Learned estimates of DFT results for materials that may not exist (not first-principles results):

crystal & symmetry & system & functional & result \\
\hline
orthorhombic Sc3STa2 & Immm, #71 & (101)-oriented surface & ML-r2SCAN & work function 3.22 eV \\
YScGeO5 & P21 & - & ML-r2SCAN & electronic permittivity 3.76 \\